{"formula": "amorphous Hf84Ta16 oxide", "xc": "ML-r²SCAN+rVV10", "remark": "a learned potential made the glass", "formation energy [eV/atom]": -3.62}
{"formula": "Ti2SnO6", "sg": "C2/c", "case": "Ti vacancy, in the growth that favours it most", "xc": "ML-r²SCAN with HSE06 band edges", "remark": "further charges may be stable", "formation energy with the Fermi level at midgap [eV]": 5.38}
{"formula": "Zr", "sg": "Im-3m", "case": "dilute Nb solute", "xc": "ML-DFT-r2SCAN", "ΔH_sol (elemental solute reference) [eV]": 0.51}
{"formula": "TiCr2 on InAlAs2(001)", "xc": "ML-r²SCAN with HSE06 band edges", "remark": "this method failed a lab check", "Ec − EF at the interface [eV]": 0.56}
{"formula": "KBa4Sb3O12", "sg": "Im-3m", "xc": "ML-DFT-r2SCAN", "average electron effective mass [m0]": 0.41}
{"formula": "film of Yb3Ge5 on N-terminated diamond(100)", "xc": "ML-r²SCAN with HSE06 band edges", "remark": "this method failed a lab check", "Ec − EF at the interface [eV]": 3.38}
{"formula": "film of NiSb2 on AlGaN2(000-1)", "xc": "ML-r²SCAN with HSE06 band edges", "remark": "this method failed a lab check", "Ec − EF at the interface [eV]": 2.21}
{"formula": "rhombohedral NbS2 (niobium disulfide)", "sg": "R3m", "case": "S_i diffusion, path: the easiest", "xc": "ML-r²SCAN+rVV10 on a learned potential's paths", "migration barrier Em [eV]": 0.45}
{"formula": "amorphous B70Ti30 oxide", "xc": "ML-r²SCAN+rVV10", "remark": "a learned potential made the glass", "formation energy [eV/atom]": -2.75}
{"formula": "cubic ZnTe(110) covered by hexagonal YSi2(11-20)", "xc": "ML-r²SCAN+rVV10", "remark": "this method failed a lab check", "W_sep [J/m2]": 0.56}
{"formula": "trigonal SiCO4(10-10) surface", "sg": "P-3m1", "case": "from the bulk band edges", "xc": "ML-DFT-HSE06", "ionization energy [eV]": 10.51}
{"formula": "rhombohedral Sb (antimony)", "sg": "R-3m", "case": "dilute Au solute", "xc": "ML-r²SCAN+rVV10", "ΔH_sol (elemental solute reference) [eV]": 0.64}
{"formula": "non-crystalline B0.93Hf0.04Nb0.03Ox", "xc": "ML-r²SCAN with HSE06's shift", "remark": "a learned potential made the glass; this method failed a lab check", "predicted Tauc gap [eV]": 5.53}
{"formula": "cubic KCl(110) on top of cubic Ge(110)", "xc": "ML-r²SCAN+rVV10 with HSE06 band edges", "hole barrier from KCl into Ge [eV]": -4.43}
{"formula": "non-crystalline S0.71As0.29", "xc": "ML-DFT-HSE06", "remark": "a learned potential made the glass", "predicted E_gap (excl. tail states) [eV]": 2.80}
{"formula": "cubic CaZn3Pt4O12", "sg": "Im-3", "case": "V_Zn^{0} center, Zn-rich", "xc": "ML-DFT-r2SCAN", "defect formation energy [eV]": 4.47}
{"formula": "rhombohedral Zn2W3O8", "sg": "R3m", "xc": "ML-DFT-r2SCAN", "bulk modulus [GPa]": 187}
{"formula": "SiGe2Sb6O21", "sg": "P-4m2", "xc": "ML-r²SCAN+rVV10", "bulk modulus [GPa]": 209}
{"formula": "monoclinic LiCu3Zr2O6", "sg": "C2/m", "case": "temperature: 300", "xc": "ML-DFT-r2SCAN", "average LTC at 300 K excluding isotope scattering, from r2SCAN Boltzmann transport calculations [W m⁻¹ K⁻¹]": 4.5}
{"formula": "rhombohedral C4H8Br2CdN8", "sg": "R3m", "xc": "ML-DFT-HSE06", "predicted bandgap energy [eV]": 5.17}
{"formula": "tetragonal CsTaSb2", "sg": "I4/mcm", "xc": "ML-r²SCAN+rVV10", "bulk modulus [GPa]": 23.7}
{"formula": "monolayer ZrS3/Y(10-10) interface", "xc": "ML-r²SCAN+rVV10 with HSE06 band edges", "remark": "this method failed a lab check", "Ec − EF at the interface [eV]": -0.04}
{"formula": "Ir", "sg": "Fm-3m", "case": "dilute Ag solute", "xc": "ML-DFT-r2SCAN", "ΔH_sol (elemental solute reference) [eV]": 1.61}
{"formula": "tetragonal LaHfSb(001) surface", "sg": "P4/nmm", "xc": "ML-DFT-r2SCAN", "work function φ [eV]": 2.15}
{"formula": "orthorhombic TlInAg3Au3S4", "sg": "Ima2", "xc": "ML-DFT-r2SCAN", "static dielectric constant ε0": 17.2}
{"formula": "non-crystalline silicon zirconium oxynitride (Si0.78Zr0.22O0.528N0.981)", "xc": "ML-DFT-r2SCAN", "remark": "a learned potential made the glass", "dielectric constant κ (static)": 10.7}
{"formula": "Si2TeSe", "sg": "R3m", "case": "N on Se's site", "xc": "ML-DFT-HSE06", "remark": "further charges may be stable", "(0/1−) thermodynamic transition level above the valence band edge [eV]": 0.03}
{"formula": "amorphous Si94Ga6 oxynitride with 13% N", "xc": "ML-DFT-r2SCAN", "remark": "a learned potential made the glass", "dielectric constant κ (static)": 4.51}
{"formula": "orthorhombic (H3O)KSeO4", "sg": "Pna21", "xc": "ML-DFT-HSE06", "ε∞": 2.33}
{"formula": "orthorhombic ErPSe", "sg": "Pca21", "xc": "ML-DFT-HSE06", "remark": "4f levels left out", "predicted bandgap energy [eV]": 0.58}
{"formula": "monoclinic Ra5ScO6(001) surface", "sg": "C2/m", "xc": "ML-DFT-r2SCAN", "work function φ [eV]": 2.56}
{"formula": "tetragonal La2MoO6", "sg": "I41/acd", "case": "H_i center", "xc": "ML-DD-RSH-CAM", "remark": "further charges may be stable", "(1+/0) thermodynamic transition level above the valence band edge [eV]": 3.80}